| compound | symmetry | system | method | remark | (+1/0) thermodynamic transition level above the valence band edge [eV] |
|---|---|---|---|---|---|
| calcium magnesium nitride | P-3m1 | nitrogen self-interstitial | ML-HSE06 | further charges may be stable | 1.4 |
| PdSeO3 | C2/m | F on O's site | ML-DD-RSH-CAM | further charges may be stable | 2.2 |
| Ba2ZnSi2O7 | C2/c | manganese substitutional on zinc | ML-HSE06 | further charges may be stable | 1.7 |
| MgAs2 | I4_122 | tin substitutional on arsenic | ML-DD-RSH-CAM | further charges may be stable | 0.5 |
| MgBeS2 | Fmmm | aluminum substitutional on magnesium | ML-HSE06 | further charges may be stable | 3.5 |
| Mg3Al2Ga4Sn3O18 | P1 | oxygen vacancy | ML-HSE06 | further charges may be stable | 2.9 |
| strontium titanium trioxide | R-3c | molybdenum substitutional on titanium | ML-DD-RSH-CAM | further charges may be stable | 3.3 |
| V2As2O7 | I4_1md | chlorine substitutional on oxygen | ML-HSE06 | further charges may be stable | 1.5 |